# Approximate values from a learned model (not simulated directly)

Formula, Symmetry, Case, Functional, Remark, Result
a-Si31.3Sr6.4O48.6N13.7, -, -, ML-r²SCAN, a learned potential made the glass, predicted gap with tail states 3.56 eV
(SeCl3)(YCl4), No. 36, -, ML-HSE06, -, predicted band gap 4.00 eV
tetragonal CuInS2 (110) deposited on α-AlAsO4 (01-12), -, -, ML-r2SCAN+rVV10 with HSE06 band edges, -, valence offset (film less substrate) 3.50 eV
BaPtO2(OH)2, C2/c, -, ML-HSE06, -, predicted band gap 3.55 eV
Ba2SnS4, P21/c, "S migration by the vacancy mechanism, charge: -2, path: the easiest", ML-r2SCAN+rVV10 on a learned potential's paths, -, migration barrier 0.58 eV
SrZn2F6, No. 162, -, ML-r²SCAN, -, mean electron mass 0.54 m_e
Ca4TiAgPo, Pmma, -, ML-r2SCAN+rVV10, -, predicted band gap 0.00 eV
Fdd2 Sr3P4(010) on Pnma CsPbBr3(010), -, -, ML-r2SCAN+rVV10, this method failed a lab check, work of separation 0.88 J/m²